Bi2WO6 (space group Pca2_1)
functional: ML-DFT-HSE06
ε∞: 5.29

LiCs5Br6 (space group P3m1)
functional: ML-DFT-r2SCAN
electronic contribution to the dielectric constant from r2SCAN: 2.50

Cu2AlTe2I (space group I-4m2)
functional: ML-DFT-r2SCAN
electronic contribution to the dielectric constant from r2SCAN: 7.67

LiBiMg7Sn3O16 (space group P1)
functional: ML-r2SCANh
ε∞: 3.51

LiFeS2 (space group I-42d)
functional: ML-DFT-HSE06
ε∞: 5.55

YWO4 (space group Cmmm)
functional: ML-r2SCAN+U and HSE06
ε∞: 4.68

HfTi3Sn6O20 (space group Cmmm)
functional: ML-DFT-HSE06
ε∞: 4.45

Be19VO20 (space group P42/mmc)
functional: ML-PBEsol+U, on the structure from r2SCAN+U
ε∞: 3.23

Zn2TaN3 (space group P6_3mc)
functional: ML-PBE0
ε∞: 5.72

Ra2Sr2Si2SnSe10 (space group P1)
functional: ML-DFT-r2SCAN
electronic contribution to the dielectric constant from r2SCAN: 5.59

CaLaMgTaO6 (space group P2_1)
functional: ML-r2SCAN+U and HSE06
ε∞: 3.94

Pa3InAsPO14 (space group C2/m)
functional: ML-DFT-r2SCAN
electronic contribution to the dielectric constant from r2SCAN: 4.23

LaAgSnO4 (space group P4/nmm)
functional: ML-DFT-r2SCAN
ε∞: 4.54

CaTaGeCN5 (space group C2)
functional: ML-DFT-r2SCAN
electronic contribution to the dielectric constant from r2SCAN: 5.76

BaY6O4(AsO4)4 (space group P-1)
functional: ML-DFT-HSE06
ε∞: 3.33

Hf4TiSn3O16 (space group P1)
functional: ML-DFT-HSE06
ε∞: 4.33

ZnGa2SeS3 (space group P1)
functional: ML-r2SCAN and PBEsol+U
ε∞: 6.16

(Sb2H4)(H2S)6(Sb4S4)4 (space group P1)
functional: ML-DFT-r2SCAN
electronic contribution to the dielectric constant from r2SCAN: 7.43

RaCaHf2Ti2O10 (space group Cmc2_1)
functional: ML-DFT-HSE06
ε∞: 4.26

Bi2SnS4 (space group R-3m)
functional: ML-DFT-r2SCAN
electronic contribution to the dielectric constant from r2SCAN: 14.4

K3Rb3CoNiO5 (space group P4_2/mnm)
functional: ML-r2SCAN+U and HSE06
ε∞: 2.98

BaMnF4 (space group Cmc2_1)
functional: ML-DFT-HSE06
ε∞: 2.30

NaBa4Y2B8O18IBr2 (space group P4_2nm)
functional: ML-DFT-r2SCAN
ε∞: 3.07

PCl4 (space group P2_1/c)
functional: ML-PBEsol+U
ε∞: 2.93

Mn3Tl2Br6Cl2 (space group R-3m)
functional: ML-r2SCAN+U and HSE06
ε∞: 3.84

ThSnSe6 (space group Pm)
functional: ML-DFT-r2SCAN
electronic contribution to the dielectric constant from r2SCAN: 8.7

half-Heusler ThPtSn
functional: ML-DFT-HSE06
ε∞: 19.0

Ca3VO3 (space group Cmcm)
functional: ML-DFT-r2SCAN
ε∞: 6.39

BeP2N4 (space group I-42d)
functional: ML-DFT-r2SCAN
ε∞: 4.49

Sr4ZnO5 (space group I4)
functional: ML-DFT-r2SCAN
electronic contribution to the dielectric constant from r2SCAN: 3.74

Mg5NiCO3F10 (space group P-1)
functional: ML-r2SCAN+U and HSE06
ε∞: 2.08

Nd3Ga5O12 (space group Cc)
functional: ML-DFT-HSE06
ε∞: 3.66